According to ML-r²SCAN, EuRhAu4Ge2 (space group P4/mmm) has an elastic stiffness C33 of 142 GPa. At the ML-r²SCAN+rVV10 level, La₄Te₇ (space group P4̄2m) shows an elastic stiffness C33 of 99 GPa. At the ML-r²SCAN+rVV10 and r²SCAN level, Ga₂LiAgTe₂B₂ (space group P4₂nm) shows an elastic stiffness C33 of 85 GPa. According to ML-r²SCAN, Pt₃Sc₄ (space group C2/m) has an elastic stiffness C33 of 162 GPa. According to ML-r²SCAN, Ag₃ScAs₂O₈ (space group P2₁/c) has an elastic stiffness C33 of 127 GPa. According to ML-r²SCAN, SnMo2Al9 (space group I41/amd) has an elastic stiffness C33 of 218 GPa. According to ML-r²SCAN, Zr₂HfC₂ (space group Fddd) has an elastic stiffness C33 of 339 GPa. At the ML-r²SCAN level, palladium monogermanide (space group I4/mcm) shows an elastic stiffness C33 of 210 GPa. At the ML-r²SCAN level, CuMgTi₂O₆ (space group P2₁/c) shows an elastic stiffness C33 of 259 GPa. According to ML-r²SCAN, Ti2BiAs (space group P63/mmc) has an elastic stiffness C33 of 168 GPa. According to ML-r²SCAN, trisilver arsenate (space group C2/c) has an elastic stiffness C33 of 97 GPa. According to ML-r²SCAN, Ta₇Si (space group Pm) has an elastic stiffness C33 of 303 GPa. At the ML-r²SCAN+rVV10 level, Sn₄Ag₃CaGeTe₈ (space group Pm) shows an elastic stiffness C33 of 67 GPa. According to ML-r²SCAN, Ga₃W₄Sc₂C₃ (space group C2/c) has an elastic stiffness C33 of 320 GPa. According to ML-r²SCAN, MgSrSe₂ (space group R3̄m) has an elastic stiffness C33 of 99 GPa. At the ML-r²SCAN level, GaNbO2 (space group P-6m2) shows an elastic stiffness C33 of 300 GPa. According to ML-r²SCAN+U, Cr₂Ba₃Ge₄O₁₄ (space group C2/c) has an elastic stiffness C33 of 176 GPa. At the ML-r²SCAN+rVV10 level, Ac(OH)Br2 (space group P21/m) shows an elastic stiffness C33 of 46 GPa. At the ML-r²SCAN level, Fe₂₈VAl₂Nb (space group C2) shows an elastic stiffness C33 of 270 GPa. According to ML-r²SCAN+rVV10, Ge4Bi2S7 (space group P-62m) has an elastic stiffness C33 of 36 GPa. At the ML-r²SCAN level, Hf8Zr3V4Au3N6 (space group P63mc) shows an elastic stiffness C33 of 333 GPa. At the ML-r²SCAN+rVV10 level, C₉H₉ClS₂O₂ (space group P1̄) shows an elastic stiffness C33 of 22 GPa. At the ML-r²SCAN level, InCa₃ (space group P6₃/mmc) shows an elastic stiffness C33 of 57 GPa. At the ML-r²SCAN level, MnCoTi₂H (space group P4/mmm) shows an elastic stiffness C33 of 294 GPa. According to ML-r²SCAN+rVV10 and r²SCAN, SnH₅C₂AsO₃ (space group Cc) has an elastic stiffness C33 of 23 GPa. At the ML-r²SCAN level, Hf4TiGa3 (space group P4/mmm) shows an elastic stiffness C33 of 158 GPa. According to ML-r²SCAN+rVV10, Cu5Si6Sn6Sb4Au5 (space group I4) has an elastic stiffness C33 of 136 GPa. At the ML-r²SCAN+rVV10 level, YLaTl₂S₄ (space group P2/m) shows an elastic stiffness C33 of 76 GPa. At the ML-r²SCAN level, Zn₃MgCa₂ (space group P6₃/mmc) shows an elastic stiffness C33 of 85 GPa. At the ML-r²SCAN level, RuIr₃Mn₄ (space group P4/mmm) shows an elastic stiffness C33 of 320 GPa. At the ML-r²SCAN level, Y3Ir2OZnGa2 (space group Amm2) shows an elastic stiffness C33 of 182 GPa. According to ML-r²SCAN, GaRh₆Ti (space group P4/mmm) has an elastic stiffness C33 of 330 GPa.